# Machine-learning estimates for real and hypothetical materials

With ML-r2SCAN meta-GGA, we obtain for a (100) slab of VZr3 (space group Pm-3n, No. 223) a work function of 3.46 eV.
Calculations on TiSnOF3 (space group Pmn21, No. 31) with ML-r2SCAN+rVV10 yield a formation energy of -2.93 eV per atom.
Calculations on W2MoO7 (space group P1) with ML-r2SCAN+U and HSE06 yield a static dielectric constant of 19.5.
With ML-r2SCAN+rVV10, we obtain for a (110) slab of C16H15NO2 (space group P-43m, No. 215) (from the bulk band edges) an ionization potential of 5.69 eV.
Calculations on the interface between AuSn and InAlP2 (110) with ML-r2SCAN meta-GGA yield an interface energy of 0.64 J/m².
With ML-r2SCAN+U and HSE06, we obtain for Sr2MnGe2O7 melilite a static dielectric constant of 10.1.
With ML-r2SCAN meta-GGA, we obtain for Hf3Fe2Ga4 (space group C2/m, No. 12) a plasma frequency of 2.13 eV.
With ML-r2SCAN+rVV10 with HSE06 band edges, we obtain for O(i) in Sc2MnO4(TeO3)2 (space group P21/c, No. 14) (in the growth that favours it most) (remark: further charges may be stable) a formation energy with Fermi level in mid gap of 2.17 eV.
With ML-r2SCAN meta-GGA, we obtain for RbAg3S2 (space group C2/m, No. 12) a mean electron effective mass of 0.239 electron masses.
Calculations on NaRuO3 (space group R-3c, No. 167) with ML-r2SCAN meta-GGA yield a bulk modulus of 161 GPa.
Calculations on CdIn2As2Te (space group P3m1, No. 156) (at 300 K) with ML-r2SCAN+rVV10 yield an isotopically pure lattice thermal conductivity of 7.2 W/(m K).
With ML-r2SCAN meta-GGA, we obtain for a (110) slab of Pt2PdSi (space group Pnma, No. 62) an adsorption energy of F by r2SCAN of -0.83 eV.